1. junction between β-AlGaO3 and β-(InxGa1−x)2O3 (x = 0.25) on β-Ga2O3(001): an ML model of a dielectric-dependent hybrid + SOC (remark: this method failed a lab check) VBM of β-AlGaO3 relative to β-In0.5Ga1.5O3 -0.2 eV
2. junction between Ca0.5Pb0.5Hf0.25Sn0.75O3 and Sr0.5Pb0.5Zr0.75Sn0.25O3 on PbSnO3(001): an ML model of a dielectric-dependent hybrid + SOC (remark: this method failed a lab check) VBM of Ca0.5Pb0.5Hf0.25Sn0.75O3 relative to Sr0.5Pb0.5Zr0.75Sn0.25O3 0.0 eV
3. Sr0.5Pb0.5Zr0.25Ti0.75O3/K0.5Na0.5NbO3 on BiScO3(001): an ML model of a dielectric-dependent hybrid + SOC (remark: this method failed a lab check) VBM of Sr0.5Pb0.5Zr0.25Ti0.75O3 relative to K0.5Na0.5NbO3 0.7 eV
4. junction between SrSnxTi1−xO3 (x = 0.75) and CaTiO3 on SrTiO3(001): an ML model of a dielectric-dependent hybrid + SOC (remark: this method failed a lab check) VBM of SrSn0.75Ti0.25O3 relative to CaTiO3 -0.6 eV
5. junction between PbTiO3 and BaxPb1−xTiO3 (x = 0.5) on NdGaO3(001): an ML model of a dielectric-dependent hybrid + SOC (remark: this method failed a lab check) VBM of PbTiO3 relative to Ba0.5Pb0.5TiO3 0.1 eV
6. junction between β-Ga2O3 and β-Al0.75In0.5Ga0.75O3 on β-AlGaO3(010): an ML model of a dielectric-dependent hybrid + SOC (remark: this method failed a lab check) VBM of β-Ga2O3 relative to β-Al0.75In0.5Ga0.75O3 -0.1 eV
7. AgSbO3/K0.5Na0.5TaO3 on Ba0.5Sr0.5TiO3(001): an ML model of a dielectric-dependent hybrid + SOC (remark: this method failed a lab check) VBM of AgSbO3 relative to K0.5Na0.5TaO3 0.8 eV
8. junction between PbSnO3 and AgNbO3 on NdScO3(001): an ML model of a dielectric-dependent hybrid + SOC (remark: this method failed a lab check) VBM of PbSnO3 relative to AgNbO3 -0.3 eV